A fitted model's guesses for known or invented materials

rhombohedral RaAl2O(BO3)2 (R32, rhombohedral)
functional: ML-r²SCAN
static relative permittivity: 6.01

Ta5As4 contact on Ge(110)
functional: ML-r²SCAN
areal energy density of the interface: 1.10 J m-2

ScAg contact on AlGaN2(000-1)
functional: ML-r²SCAN
areal energy density of the interface: -0.57 J m-2

trigonal ordered Ba0.5Ca0.5Te (P-3m1, trigonal), interstitial Te, at the chemical potential limit most favorable to the defect
functional: ML-r2SCAN+rVV10 with HSE06 band edges
remark: further charges may be stable
formation energy with the Fermi level at midgap: 1.75 eV

cubic ScGaHf4 (F-43m, cubic), (111)-oriented surface
functional: ML-r²SCAN
r2SCAN E_ad(H2O): -1.15 eV

interface of KSbO3 with YScO3 (substrate: Ba0.5Pb0.5TiO3(001))
functional: an ML model of a dielectric-dependent hybrid + SOC
remark: this method failed a lab check
valence band step from YScO3 to KSbO3: -0.46 eV

cubic GePt2Se4 (Fd-3m, cubic)
functional: ML-r²SCAN
bulk modulus: 88 GPa

rhombohedral Ag3AsS3 (R3c, rhombohedral)
functional: ML-HSE
electronic contribution to the dielectric constant: 6.87